Surrogate-model predictions

At the ML-predicted HSE06 level, Li on Ga's site next to Nb on Ga's site in ZB GaAs shows an association energy for Li_Ga(-2) + Nb_Ga(+1) → Li_Ga–Nb_Ga(-1) of 0.7 eV.
According to ML-HSE06, chlorine substituting for arsenic next to interstitial lithium in zinc-blende AlAs has a Fermi-level-dependent binding energy at the valence band's top of -0.75 eV.
At the ML-predicted HSE06 level, the Cd_In-Hf_In complex in zinc-blende InP [F-43m] shows a binding energy (positive if they attract) (between neutral defects) of 1.67 eV.
According to estimated HSE06, Mg substituting for Al next to the P_N substitutional defect in wurtzite AlN has a fixed-charge binding energy for Mg_Al(-1) + P_N(+1) → Mg_Al–P_N(0) of 0.88 eV.
According to estimated HSE06, B on Hf's site next to Cd on Hf's site in Hf0.5Zr0.5O2 in hafnia's polar orthorhombic form, with Hf and Zr in alternate (001) planes has a complex binding energy, B_Hf(-1) + Cd_Hf(-2) → B_Hf–Cd_Hf(-3) of 0.19 eV.
According to ML-estimated HSE06, Li substituting for Y as a nearest neighbour of one In atom in place of a host Y atom in cubic Y2O3 [Ia-3] has a binding energy (positive if they attract) (In_Y(0) + Li_Y(-1) → In_Y–Li_Y(-1)) of 0.29 eV.
At the surrogate HSE06 level, substitutional silver on the hafnium sublattice paired with zirconium replacing a hafnium atom in monoclinic HfO2 shows an energy released by the reaction Ag_Hf(-3) + Zr_Hf(0) → Ag_Hf–Zr_Hf(-3) of 0.09 eV.
According to ML-HSE06, the Si_Ga substitutional defect in the first coordination shell of Sn substituting for Zn in crystalline InGaZnO4, with Ga and Zn ordered in rows has a binding energy (positive if they attract) (Si_Ga(+1) + Sn_Zn(+2) → Si_Ga–Sn_Zn(+3)) of -0.57 eV.
According to estimated HSE06, the Sc_C-Te_Si complex in 4H-SiC [P63mc] has a charge-conserving binding energy for Sc_C(0) + Te_Si(+2) → Sc_C–Te_Si(+2) of 1.1 eV.
At the surrogate HSE06 level, the Hf_Ti-I_O pair in rutile TiO2 shows a reaction energy gain for Hf_Ti(0) + I_O(+1) → Hf_Ti–I_O(+1) of -0.13 eV.
According to ML-estimated HSE06, an extra, interstitial Cu atom paired with a Si interstitial in zinc-blende SiGe (an ordered alloy) has a binding energy (positive if they attract) (Fermi level at the valence band's top) of -0.23 eV.
According to ML-HSE06, P on O's site next to interstitial Mn in α-Al2O3 [R-3c] has an equilibrium binding energy at mid-gap of 1.78 eV.
According to ML-predicted HSE06, O occupying one N site next to Ga at a site normally held by Si in β-Si3N4 has an association energy for Ga_Si(-1) + O_N(-1) → Ga_Si–O_N(-2) of -0.15 eV.
According to surrogate HSE06, a complex of vanadium in an interstitial position and an Al substitutional on Si in alpha-quartz silicon dioxide has a complex binding energy (energy released on pairing) for neutral pair from neutral constituents of 5.62 eV.
At the ML-predicted HSE06 level, the In_Si-Zn_Si pair in silicon shows a complex binding energy for total charge +1 of 1.47 eV.
At the surrogate HSE06 level, a complex of Ag replacing a Zn atom and a Te_O substitution in wurtzite ZnO [P63mc] shows a binding energy (positive if they attract) (Ag_Zn(+1) + Te_O(+2) + h⁺ → Ag_Zn–Te_O(+4)) of 1.47 eV.
According to ML-hybrid DFT (HSE06), interstitial N next to interstitial vanadium (V, which isn't a vacancy) in beta-Ga2O3 [C2/m] has a binding energy (positive if they attract) (N_i(-1) + vanadium_i(+2) → N_i–vanadium_i(+1)) of 1.92 eV.
At the estimated HSE06 level, the nearest-neighbour pair of P on the In sublattice and S on the O sublattice in c-In2O3 shows a reaction energy gain for P_In(+2) + S_O(+4) → P_In–S_O(+6) of -0.43 eV.
According to estimated HSE06, the first-neighbour pair formed by one La atom in place of a host Hf atom and one C atom in place of a host O atom in hafnon, HfSiO4 has a binding energy (positive if they attract) (C_O(+4) + La_Hf(-1) → C_O–La_Hf(+3)) of 2.02 eV.
At the estimated HSE06 level, a single Hf atom replacing Ga and In at a site normally held by Ga side by side in wurtzite GaN shows a binding energy (positive if they attract) (Fermi level at mid-gap) of 0.02 eV.
At the surrogate HSE06 level, Ca substituting for Si paired with P substituting for Si in zircon, ZrSiO4 shows a reaction energy gain for Ca_Si(-2) + P_Si(-1) → Ca_Si–P_Si(-3) of -0.09 eV.
According to estimated HSE06, the nearest-neighbour configuration of the V_Sr defect and substitutional Mn on the Sr site in tetragonal SrTiO3 has a fixed-charge binding energy for Mn_Sr(0) + v_Sr(-2) → Mn_Sr–v_Sr(-2) of 0 eV.
At the ML-HSE06 level, B replacing a Ge atom paired with a Mn atom at an interstitial site in germanium shows a binding energy for E_F pinned at the valence band's top of 0.7 eV.
According to surrogate HSE06, the Hf_Mo-Mn_Mo complex in 2H-MoS2 [P63/mmc] has a binding energy of the pair in charge state 0 of 0.59 eV.
At the ML-predicted HSE06 level, a nearest-neighbor pair of a Fe_Si substitution and Ca substituting for Si in sinoite (Si2N2O) shows a binding energy (attraction positive) for Ca_Si(0) + Fe_Si(-1) → Ca_Si–Fe_Si(-1) of 0.78 eV.
At the surrogate HSE06 level, a complex of Ag replacing a Zr atom and Ga in place of one O atom in monoclinic ZrO2 shows a stabilization energy of the pair in Ag_Zr(-1) + Ga_O(+5) → Ag_Zr–Ga_O(+4) of 2.72 eV.
At the ML-HSE06 level, Ge at a site normally held by Zn and P occupying one Te site side by side in zinc-blende ZnTe shows a pair binding energy for a Fermi level at the valence band's top of 0.94 eV.